Formula	Space group	Functional	Refractive index for 589 nm light polarised normal to the c axis
YHTe	P-6m2, No. 187	ML-r2SCAN shifted to the HSE06 gap + spin-orbit coupling	3.52
SrCaVF6	P-31c, No. 163	ML-r2SCAN+U shifted to the HSE06 gap	1.46
KH4Br5	I4_1/a, No. 88	ML-r2SCAN shifted to the HSE06 gap	1.75
Ca4SnO6	R-3c, No. 167	ML-r2SCAN shifted to the HSE06 gap	1.88
NiTi3Sb2(PO4)6	R3, No. 146	ML-r2SCAN+U shifted to the HSE06 gap	1.87
BaSrH3Br	P3m1, No. 156	ML-r2SCAN shifted to the HSE06 gap	2.06
ZrHSCl	R3m, No. 160	ML-r2SCAN+rVV10 shifted to the HSE06 gap	2.88
Zn2GaRh3Se8	R-3m, No. 166	ML-r2SCAN shifted to the HSE06 gap	4.32